| Formula | Method | Remark | Mass density (ρ) [g/cm³] |
|---|---|---|---|
| a-Ga–Te–Se (4 at.% Ga, 73 at.% Te and 23 at.% Se) | ML-r2SCAN+rVV10 | a learned potential made the glass | 5.45 |
| amorphous Ni81Bi19 oxide | ML-r2SCAN+rVV10 | a learned potential made the glass | 6.89 |
| a-Si-Y-Al-O-N (cation ratio Si:Y:Al = 79:17:4, N/(N+O) = 0.29) | ML-r2SCAN+rVV10 | a learned potential made the glass | 3.12 |
| a-TiAlTaOx (Ti:Al:Ta = 66:21:13) | ML-r2SCAN+rVV10 | a learned potential made the glass | 4.49 |
| a-ZnZrHfTaOx (Zn:Zr:Hf:Ta = 44:38:13:5) | ML-r2SCAN+rVV10 | a learned potential made the glass | 6.38 |
| amorphous germanium aluminum zirconium oxide (Al/(Ge+Al+Zr) = 0.05, Zr/(Ge+Al+Zr) = 0.03) | ML-r2SCAN+rVV10 | a learned potential made the glass | 3.61 |
| In–Sc metallic glass (51 at.% In and 49 at.% Sc) | ML-r2SCAN+rVV10 | a learned potential made the glass | 5.42 |
| a-SiBaZrAlOx (Si:Ba:Zr:Al = 50:21:18:11) | ML-r2SCAN+rVV10 | a learned potential made the glass | 3.68 |
| amorphous hafnium germanium oxide (Ge/(Hf+Ge) = 0.27) | ML-r2SCAN+rVV10 | a learned potential made the glass | 8.03 |
| amorphous Zr89Al8Si3 oxide | ML-r2SCAN+rVV10 | a learned potential made the glass | 5.29 |
| Co–Ni–Si–B metallic glass (46 at.% Co, 27 at.% Ni, 14 at.% Si and 13 at.% B) | ML-DFT (r2SCAN) | a learned potential made the glass | 7.90 |
| a-Ge–Te–Se (18 at.% Ge, 35 at.% Te and 47 at.% Se) | ML-r2SCAN+rVV10 | a learned potential made the glass | 4.78 |
| a-Ni–Si–B (22 at.% Ni, 56 at.% Si and 22 at.% B) | ML-DFT (r2SCAN) | a learned potential made the glass | 4.52 |
| a-ZrAlInOx (Zr:Al:In = 41:30:29) | ML-r2SCAN+rVV10 | a learned potential made the glass | 5.26 |
| amorphous lanthanum barium oxide (Ba/(La+Ba) = 0.17) | ML-r2SCAN+rVV10 | a learned potential made the glass | 5.98 |
| amorphous indium germanium oxide (Ge/(In+Ge) = 0.22) | ML-r2SCAN+rVV10 | a learned potential made the glass | 6.39 |
| a-W–B–N (6 at.% W, 31 at.% B and 63 at.% N) | ML-DFT (r2SCAN) | a learned potential made the glass | 4.21 |
| a-NbTiHfTaOx (Nb:Ti:Hf:Ta = 29:27:25:19) | ML-r2SCAN+rVV10 | a learned potential made the glass | 6.12 |
| a-GeMgAlOx (Ge:Mg:Al = 45:29:26) | ML-r2SCAN+rVV10 | a learned potential made the glass | 3.85 |
| a-Ge–Sb–Te (9 at.% Ge, 17 at.% Sb and 74 at.% Te) | ML-r2SCAN+rVV10 | a learned potential made the glass | 5.74 |
| a-Hf-Al-O-N (cation ratio Hf:Al = 65:35, N/(N+O) = 0.73) | ML-r2SCAN+rVV10 | a learned potential made the glass | 8.24 |
| a-Ge–Si–Te (8 at.% Ge, 15 at.% Si and 77 at.% Te) | ML-r2SCAN+rVV10 | a learned potential made the glass | 5.02 |
| amorphous aluminum potassium oxide (K/(Al+K) = 0.13) | ML-r2SCAN+rVV10 | a learned potential made the glass | 2.88 |
| amorphous gallium yttrium oxide (Ga0.86Y0.14O1.5) | ML-r2SCAN+rVV10 | a learned potential made the glass | 5.22 |